- non-crystalline hafnium lutetium oxynitride (Lu/(Hf+Lu) = 0.22, N/(N+O) = 0.5): ML-r2SCAN (remark: a learned potential made the glass) ε$_s$ 23.3
- amorphous Fe72Zr19B9 oxynitride with 23% N: ML-r2SCAN+rVV10 (remark: a learned potential made the glass) elastic modulus (E) 110 GPa
- BeGaCrO$_4$ (beryllium gallium chromium oxide) (space group P4$_1$22), (1 1 0)-oriented surface: ML-r2SCAN surface formation energy 1.57 J m⁻²
- BaCaAg2Au2 (space group P-3m1): ML-r2SCAN plasma frequency ω$_p$ 4.28 eV